Rough figures, taken from calculations and perturbed at random.

For reference, the approximate hybrid DFT (HSE06) E_b ((Zr_{Sc}–v_{Sc})⁻² from Zr_{Sc}⁺¹ + v_{Sc}⁻³, positive = bound) for the complex formed by a scandium vacancy defect and zirconium substituting for scandium (VSc–ZrSc) in bixbyite Sc₂O₃ is 0.84 eV.
For the complex formed by gallium substituting for tin and aluminum substituting for tin (GaSn–AlSn) in tetragonal rutile SnO₂, the E_b ((Al_{Sn}–Ga_{Sn})⁻² from Al_{Sn}⁻¹ + Ga_{Sn}⁻¹, positive = bound) at the approximate DFT (r2SCAN) level of theory is 0.02 eV.
Approximate DFT (r2SCAN) E_b ((Cd_{Ga}–Fᵢ)⁻¹ from Cd_{Ga}⁻¹ + Fᵢ⁰, positive = bound) for Cd on Ga's site next to interstitial F in wurtzite GaN (P63mc) (remark: Cd_Ga–F_i can rearrange into a lower defect; F_i can rearrange into a lower defect): about 0.35 eV.
Result for As on Si's site next to interstitial N in 4H-SiC (P63mc) (remark: N_i can rearrange into a lower defect), approximate hybrid DFT (HSE06) level, E_b ((As_{Si}–Nᵢ)⁺¹ from As_{Si}⁺¹ + Nᵢ⁰, positive = bound): about 0.31 eV.
